Output of a DFT surrogate (not calculations):

ML-r2SCAN+rVV10 run on bilayer MoNBr3 (remark: this method failed a lab check) finished: energy per unit area required to separate the layers = 0.18 J/m2
ML-r2SCAN+rVV10 run on bilayer FrCSO3F3 (remark: this method failed a lab check) finished: energy per unit area required to separate the layers = 0.14 J/m2
ML-r2SCAN+rVV10 run on bilayer PbCl4 (remark: this method failed a lab check) finished: energy per unit area required to separate the layers = 0.21 J/m2
ML-r2SCAN+rVV10 run on bilayer NbTcI4 (remark: this method failed a lab check) finished: energy per unit area required to separate the layers = 0.24 J/m2
ML-r2SCAN+rVV10 run on bilayer MgCl2 (group 164) (remark: this method failed a lab check) finished: energy per unit area required to separate the layers = 0.17 J/m2
ML-r2SCAN+rVV10 run on bilayer SbAsO4 (remark: this method failed a lab check) finished: energy per unit area required to separate the layers = 0.44 J/m2
ML-r2SCAN+rVV10 run on bilayer MgAl2Se4 (remark: this method failed a lab check) finished: energy per unit area required to separate the layers = 0.23 J/m2
ML-r2SCAN+rVV10 run on bilayer SnPHO3 (remark: this method failed a lab check) finished: energy per unit area required to separate the layers = 0.32 J/m2
ML-r2SCAN+rVV10 run on bilayer VSe2Br2 (remark: this method failed a lab check) finished: energy per unit area required to separate the layers = 0.23 J/m2
ML-r2SCAN+rVV10 run on bilayer Zn3In2S6 (remark: this method failed a lab check) finished: energy per unit area required to separate the layers = 0.50 J/m2
ML-r2SCAN+rVV10 run on bilayer GeP2S6 (remark: this method failed a lab check) finished: energy per unit area required to separate the layers = 0.26 J/m2
ML-r2SCAN+rVV10 run on bilayer Nb2AgS4 (remark: this method failed a lab check) finished: energy per unit area required to separate the layers = 0.41 J/m2